Machine-learning estimates, not calculations

Within ML-estimated r²SCAN+rVV10, the Nb₃Sn (100)/SrNbO₃ (101) interface is found to have a work of separation of 2.54 J/m2.
Within ML-estimated r²SCAN+rVV10, the AlB₂ (0001)/CdTe (111)A interface (remark: this method failed a lab check: work of separation) is found to have a work of separation of 0.62 J/m2.
Within ML-estimated r²SCAN+rVV10, the HoTe (100)/Sn (100) interface is found to have a work of separation of 1.36 J/m2.
the VN (100)/Pt₂Si (101) interface was studied in ML-estimated r²SCAN+rVV10, where its work of separation equals 1.68 J/m2.
Within ML-estimated r²SCAN+rVV10, the Sr₂Si (100)/ScTaO₄ (010) interface is found to have a work of separation of 1.01 J/m2.
I4/mmm HfH2(112) on Fm-3m Pd(110) was studied in ML-estimated r²SCAN+rVV10, where its work of separation equals 4.08 J/m2.
Within ML-estimated r²SCAN+rVV10, the tetragonal ZrO₂ (001)/CsBr (110) interface is found to have a work of separation of 0.41 J/m2.
Within ML-estimated r²SCAN+rVV10, the Zn (0001)/Sn-terminated Zr₂SnC (0001) interface (remark: this method has passed no lab check, and failed one on pairs that react) is found to have a work of separation of 1.39 J/m2.
the TbHg (110)/Ca₂Si (011) interface was studied in ML-estimated r²SCAN+rVV10 (remark: this method failed a lab check: work of separation), where its work of separation equals 1.5 J/m2.
Within ML-estimated r²SCAN+rVV10, the Ir (001)/SrSnO₃ (001) interface (remark: this method failed a lab check: a work of adhesion's change between two substrates) is found to have a work of separation of 2.55 J/m2.
Within ML-estimated r²SCAN+rVV10, the Re (10-10)/CdCN₂ (01-12) interface (remark: this method failed a lab check: work of separation) is found to have a work of separation of 1.56 J/m2.
the CsPbCl₃ (100)/Sr₄As₂O (001) interface was studied in ML-estimated r²SCAN+rVV10, where its work of separation equals 0.86 J/m2.
Within ML-estimated r²SCAN+rVV10, P21/m V2O5(001) on Fm-3m Cs2ZrCl6(111) is found to have a work of separation of 0.2 J/m2.
Within ML-estimated r²SCAN+rVV10, Fd-3m CoAl2O4(110) on Fd-3m Ge(110) is found to have a work of separation of 1.43 J/m2.
Within ML-estimated r²SCAN+rVV10, the hexagonal ZnS (0001)A [4H polytype]/Sm₂O₂S (0001) interface is found to have a work of separation of 0.74 J/m2.
Within ML-estimated r²SCAN+rVV10, the Sc₃InN (110)/RhTe (10-10) interface is found to have a work of separation of 2.19 J/m2.
Within ML-estimated r²SCAN+rVV10, the BeTe (110)/MgAs₄ (100) interface is found to have a work of separation of 0.58 J/m2.
the CuAlTe₂ (110)/trigonal SiO₂ (01-11) interface was studied in ML-estimated r²SCAN+rVV10, where its work of separation equals 1.15 J/m2.
the Sr (111)/VN (001) interface was studied in ML-estimated r²SCAN+rVV10 (remark: this method has passed no lab check, and failed one on pairs that react), where its work of separation equals 1.32 J/m2.
Within ML-estimated r²SCAN+rVV10, Pm-3m BaMoO3(100) on Pm-3m ScAl3(110) is found to have a work of separation of 2.43 J/m2.
Within ML-estimated r²SCAN+rVV10, the Cu₃Al (100)/FePd (001) interface is found to have a work of separation of 3.46 J/m2.
the CoCr₂O₄ (111)/FeAs₂ (010) interface was studied in ML-estimated r²SCAN+rVV10, where its work of separation equals 1.16 J/m2.
Within ML-estimated r²SCAN+rVV10, P6222 TaGe2(0001) on P63/mmc Ti(0001) is found to have a work of separation of 4.82 J/m2.
Within ML-estimated r²SCAN+rVV10, the ZnO (10-10)/MgSiN₂ (010) interface is found to have a work of separation of 1.67 J/m2.